Estimates, from a fitted model

A: AgGa0.92Sc0.08Se2 has an ML-estimated C11 of 58 GPa.

<!-- the barium tin fluoride BaSn2F6 ML-estimated elastic constant C11: 54 GPa -->